formula, space group, functional, elastic modulus c13 [GPa]
Ca1 Mg3 Nb24 Sn24, #115, ML-r²SCAN, 68
As3 S2 Sc6 Te1, #12, ML-r²SCAN, 57
Se1 Te1 Y1, #62, ML-r²SCAN+rVV10, 39
Au6 Ir1 Rh2 Sr12 V3, #156, ML-r²SCAN, 24
Al1 Ir2 O6, #139, ML-r²SCAN, 173
Ga1 Mo1 Sc1, #189, ML-r²SCAN, 94
Br4 Na1 Tl1, #19, ML-r²SCAN+rVV10 and r²SCAN, 9
B1 Bi1 Hf7 O32 Si7, #111, ML-r²SCAN, 147
Bi9 Nb2 O27 Ta1 Te3, #1, ML-r²SCAN, 33
C4 Ir5 Yb2, #69, ML-r²SCAN, 144
Sc2MgSe3, P-3m1, ML-r²SCAN, 53
Al1 B4 Ti3, #187, ML-r²SCAN, 71